{"formula": "HfMn2S6", "sg": "C2/m, No. 12", "xc": "ML-r2SCAN+rVV10", "effective mass of electrons [m0]": 1.09}
{"formula": "Gd4O9Sr3", "sg": "R3, No. 146", "xc": "ML-DFT (r2SCAN)", "effective mass of electrons [m0]": 0.57}
{"formula": "Ba2Cd2Ga2Se7", "sg": "C2/m, No. 12", "xc": "ML-r2SCAN+rVV10", "effective mass of electrons [m0]": 0.277}
{"formula": "BeLiO4V", "sg": "I-4, No. 82", "xc": "ML-DFT (r2SCAN)", "effective mass of electrons [m0]": 5.0}
{"formula": "SrCa2WO6", "sg": "R-3", "xc": "ML-r2SCAN, without spin-orbit coupling, over all directions", "effective mass of electrons [m0]": 1.51}
{"formula": "FeO6Si2Sr", "sg": "I4/m, No. 87", "xc": "ML-r2SCAN+U", "effective mass of electrons [m0]": 0.64}
{"formula": "BaCo7Na7S23Sn8", "sg": "P2_1, No. 4", "xc": "ML-r2SCAN+rVV10", "effective mass of electrons [m0]": 6.5}
{"formula": "C6Sc6U", "sg": "R-3, No. 148", "xc": "ML-DFT (r2SCAN)", "effective mass of electrons [m0]": 2.8}
{"formula": "In2MnS6Sb", "sg": "P2_1/m, No. 11", "xc": "ML-r2SCAN+rVV10", "effective mass of electrons [m0]": 2.16}
{"formula": "CaCl6PbRb2", "sg": "P2_1/c, No. 14", "xc": "ML-r2SCAN+rVV10", "effective mass of electrons [m0]": 1.09}
{"formula": "O5Sr3Zr", "sg": "I4/mcm, No. 140", "xc": "ML-DFT (r2SCAN)", "effective mass of electrons [m0]": 0.75}
{"formula": "C18H19ClO2", "sg": "P-1", "xc": "ML-r2SCAN+rVV10", "effective mass of electrons [m0]": 7.9}
{"formula": "C11H12I3N2O2PSi", "sg": "P-1", "xc": "ML-r2SCAN+rVV10", "effective mass of electrons [m0]": 5.4}
{"formula": "Ca2H4O13Si4Sn3", "sg": "Pc, No. 7", "xc": "ML-r2SCAN+rVV10", "effective mass of electrons [m0]": 1.56}
{"formula": "BaSc2Se4", "sg": "Cmcm, No. 63", "xc": "ML-r2SCAN+rVV10", "effective mass of electrons [m0]": 0.58}
{"formula": "Cs5KH6", "sg": "Pca21", "xc": "ML-r2SCAN+rVV10", "effective mass of electrons [m0]": 0.67}
{"formula": "As3Dy4H3Te3Y2", "sg": "I-4m2, No. 119", "xc": "ML-DFT (r2SCAN)", "effective mass of electrons [m0]": 0.36}
{"formula": "PSi5Zn", "sg": "C2/m, No. 12", "xc": "ML-r2SCAN+rVV10", "effective mass of electrons [m0]": 0.35}
{"formula": "AgScSe2", "sg": "P-3m1, No. 164", "xc": "ML-DFT (r2SCAN)", "effective mass of electrons [m0]": 0.75}
{"formula": "BaCdO6SmTa", "sg": "Pm, No. 6", "xc": "ML-DFT (r2SCAN)", "effective mass of electrons [m0]": 0.68}
{"formula": "Al3Ga3Gd2I20Pt2", "sg": "Pnna, No. 52", "xc": "ML-DFT (r2SCAN)", "effective mass of electrons [m0]": 7.7}
{"formula": "CoMn3O16P4", "sg": "Pm, No. 6", "xc": "ML-r2SCAN+U", "effective mass of electrons [m0]": 1.87}
{"formula": "AlLiMgS4Zn", "sg": "I-4, No. 82", "xc": "ML-DFT (r2SCAN)", "effective mass of electrons [m0]": 0.33}
{"formula": "Cl4CsKZn", "sg": "P2_1/m, No. 11", "xc": "ML-r2SCAN+rVV10", "effective mass of electrons [m0]": 0.45}